Machine-learning estimates, not calculations

## P4/mmm TiAlN2(001) [rock salt (100)] on Pm-3m ThRh3(111)
ML-estimated r2SCAN+rVV10 results
work of separation: 2.92 J/m²

## TaN (001) (rock salt structure)–CuAu (101) interface
ML-estimated r2SCAN+rVV10 results
remark: this method has passed no lab check, and failed one on pairs that react
work of separation: 2.21 J/m²

## tetragonal Ta2Ni (110) deposited on tetragonal AgYTe2 (101)
ML-estimated r2SCAN+rVV10 results
remark: this method failed a lab check: work of separation
work of separation: 2.31 J/m²

## Y2Si2O7 (111) (thortveitite structure)–Pt (001) interface
ML-estimated r2SCAN+rVV10 results
remark: this method failed a lab check: a work of adhesion's change between two substrates
work of separation: 1.04 J/m²

## tetragonal Hf5Te4 (110) deposited on C49 ZrSi2 (001)
ML-estimated r2SCAN+rVV10 results
work of separation: 1.96 J/m²

## I4/mmm Ba2ZnN2(001) on R-3m LiRhO2(10-14)
ML-estimated r2SCAN+rVV10 results
work of separation: 1.38 J/m²

## cubic SrTl (111) deposited on monoclinic AlGa3N4 (010) [wurtzite (11-20)]
ML-estimated r2SCAN+rVV10 results
remark: this method failed a lab check: work of separation
work of separation: 1.34 J/m²

## hexagonal Hf5Ge3 (10-10) deposited on orthorhombic LaGaO3 (100)
ML-estimated r2SCAN+rVV10 results
remark: this method failed a lab check: work of separation
work of separation: 3.16 J/m²